Estimates, from a fitted model

Columns: ML-estimated static relative permittivity; ML-estimated highest Γ-point phonon frequency [cm-1]
Cd2AgI3Cl2: 9 220
NaTa0.56Nb0.44O3: 80 910
Sr2LaNbO6: 33 740
RuO4: 5.7 990
NiCl: 6.6 320
LaCl3O12: 6.9 1200
Pr3NbO7: 29 800
SrBe2P2 (space group P-3m1): 13 560